We used a machine-learned model to estimate what the named method would give for every value below; these are not calculations or measurements. Some random noise has been added.

The relaxed separation energy per unit area for the Au(001)/IrO₂(100) interface with 9.4e14 titanium atoms per square centimetre (remark: not checked against measurements), according to ML-DFT-r2SCAN, is 0.9 J/m2.
In ML-DFT-HSE06, the binding energy (positive if they attract) (between neutral defects) associated with the (Ru_i + Ru_i) complex in zinc-blende SiGe (an ordered alloy) is about 1.0 eV.
For Mg on Ge's site next to Ni on Ge's site in diamond-cubic Ge (Fd-3m), the binding energy Eb for neutral pair from neutral constituents (positive if bound) expected from ML-DFT-HSE06 is 0.9 eV.
Going by ML-DFT-r2SCAN, the best-site segregation energy (interface minus semiconductor interior) for one selenium atom in place of a host Si atom at the Si(111) face beneath a layer of YGe (remark: an idealized interface) should be -2.47 eV.
The capture energy (drop in energy on adding one neutral interstitial to the neutral cluster) obtained with ML-DFT-HSE06 for one manganese atom in an interstitial position held at a vacancy decorated with three Zn on adjacent substitutional sites in diamond-cubic Ge is 1.73 eV.
